Estimates, from a fitted model

# ML-estimated melting point [K]
Ba2Sm6Te11 1703
Rb2Li3B2H11 719
TaSmS3I6O22 865
TiAs2O6 1063
Li2BeGeS4 1261
FeCoCl5 621
Br6Cs3Er 1076
ZnF 782
YbGa3 (Pm-3m, #221) 1086
Cs2S6Sb2Ge 848
Ca3EuN4Si 1869
EuCd 1076
Rb4TiO4 (P-1, #2) 1090
FeGe3BO9 1327
Al2FeS4 1482
BaLi4Pt2BrF13 818
CsRh2IO7 1097
NbPRh 2012
K8SiS6 1076
Tm2Zr2O7 2527
Rb3In2Br9 731
Nb2Lu 1847
TaAg3S4 1109
beryllium diphosphide (BeP2) 1586